Rough figures, taken from calculations and perturbed at random

Compound  Symmetry  System  Theory  Remark  Result
antiferrodistortive STO  -  Al_Ti-F_O pair  approximate DFT-HSE06  sensitive to the host's soft mode; the perfect host can distort, which the reference lacks  association energy for (Al_Ti–F_O)^0 formed from Al_Ti^- + F_O^+ (energy cost of separating the pair) -0.33 eV
alpha-quartz silica  P3221  Al_Si-C_O pair  approximate DFT-HSE06  Al_Si–C_O(-3) has rearranged away from the named sites; Al_Si–C_O(-3) may not be converged  association energy for (Al_Si–C_O)^3- formed from Al_Si^- + C_O^2- (energy cost of separating the pair) -1.73 eV